A fitted model's guesses for possibly hypothetical materials:

Task: estimate the ML-r2SCAN result for GeN5NiSc3 (P42mc).
Answer: predicted bandgap energy 0.03 eV

Task: estimate the ML-r2SCAN result for the (11-20) surface of silver nitrate (R3m).
Answer: surface formation energy 0.23 J/m^2